Estimates from a network trained on simulations for materials that may not exist.

Calculations on Sc2(TeO3)3 in P6_3/m with ML-r2SCAN+U yield a hole mass of 7.0 m_e.
With ML-r2SCAN+rVV10, without spin-orbit coupling, averaged at 300 K, over all directions, we obtain for Hf3Sc3TiAlO14 in Pna21 a mean hole mass of 5.0 mₑ.
With ML-r2SCAN+rVV10, we obtain for HgInGaSnP4 in I-4 a hole mass of 0.41 m_e.
Calculations on MgCuTc2RuO13 in P-1 with ML-r2SCAN+rVV10 yield a hole mass of 14.1 m_e.
Calculations on Pb2CoF6 in I4/mmm with ML-r2SCAN+U yield a hole mass of 15.1 m_e.
Calculations on NaZn2GaO4 in I-42m with ML-DFT-r2SCAN yield a hole mass of 1.95 m_e.
Calculations on BiSb7(PO4)8 in Cm with ML-DFT-r2SCAN yield a hole mass of 4.0 m_e.
With ML-r2SCAN+rVV10, we obtain for Al10Sb8PN in Pna21 a hole mass of 0.48 m_e.
With ML-r2SCAN+rVV10, we obtain for Pr3CCl5 in P-1 a hole mass of 2.58 m_e.
Calculations on ScBr3 in R-3 with ML-r2SCAN+rVV10 yield a hole mass of 1.43 m_e.
Calculations on Mn(C2H8N2)(C2O4) in P-1 with ML-r2SCAN+rVV10 yield a hole mass of 13.7 m_e.
Calculations on K2CdAu4S4 in Ibam with ML-r2SCAN+rVV10 yield a hole mass of 1.11 m_e.
With ML-r2SCAN+rVV10, we obtain for K2NiPo2 in Immm a hole mass of 0.97 m_e.
With ML-DFT-r2SCAN, we obtain for SrAl(BO3)F2 in P-62c a hole mass of 7.0 m_e.
Calculations on Nb2Pd2AlSb in I-42d with ML-DFT-r2SCAN yield a hole mass of 1.11 m_e.
With ML-r2SCAN+rVV10, we obtain for TlWO4·3H2O in P6_3mc a hole mass of 6.0 m_e.
With ML-r2SCAN+rVV10, we obtain for Na2Si2O5 in P2/c a hole mass of 7.4 m_e.
Calculations on La3(BO3)S3 in P-1 with ML-DFT-r2SCAN yield a hole mass of 1.15 m_e.
Calculations on Mg3Fe6CuTeO18 in Cc with ML-r2SCAN+U yield a hole mass of 7.6 m_e.
With ML-r2SCAN+rVV10, we obtain for LaB3N4 in P-62c a hole mass of 1.34 m_e.
With ML-r2SCAN, without spin-orbit coupling, averaged at 300 K, over all directions, we obtain for ScIn7Ga8As8P8 in P-62m a mean hole mass of 0.42 mₑ.
With ML-r2SCAN+rVV10, we obtain for MoH8C9O5 in P1 a hole mass of 12.7 m_e.
With ML-r2SCAN+U, we obtain for LuCoO2 in R-3m a hole mass of 1.50 m_e.
With ML-r2SCAN+rVV10, we obtain for Ba14H11Br3N4O2 in P-1 a hole mass of 7.0 m_e.